Neural-network predictions for real and hypothetical materials (not simulated directly).

| Compound | Symmetry | Method | Enthalpy of formation [eV/atom] |
|---|---|---|---|
| Ba4In18Ag5Sn2 | I4/mmm | ML-r2SCAN | -0.31 |